Machine-learning estimates, not calculations

Task: estimate the ML-DFT-HSE06 result for the Ba_Hf-Sr_Hf associate in monoclinic hafnium dioxide (#14) (remark: shallow levels aren't counted).
Answer: trap level E_t − E_v (-2/-4) 2.27 eV